Surrogate-model predictions

Q: What does estimated DFT-HSE06 give for the As_O–N_O pair in ferroelectric orthorhombic HfO2?
A: The binding energy Eb for As_O^••• + N_O^• → (As_O–N_O)^•••• (energy cost of separating the pair) is 2.82 eV.

Task: estimate the ML-predicted DFT-HSE06 result for S on C's site next to interstitial Cl in C [Fd-3m] (remark: shallow levels aren't counted).
Answer: (0/+) thermodynamic transition level below the conduction band edge 1.89 eV

Task: estimate the ML-predicted DFT-r2SCAN result for H migration by the interstitial mechanism in GeO2 [P3121] (α-quartz, charge -1).
Answer: migration barrier 0.88 eV

Task: estimate the estimated DFT-r2SCAN result for W migration by the interstitial mechanism in ZnSe [F-43m] (zinc-blende, charge 0).
Answer: migration barrier 1.1 eV